Compound; Symmetry; Case; Theory; Result
HfCo4As2; P42/mnm; -; ML-DFT-r2SCAN; free-carrier plasma frequency 2.6 eV
Ba3As4; Fdd2; (130) surface, from the bulk band edges; ML-DFT-HSE06; ionization energy 3.5 eV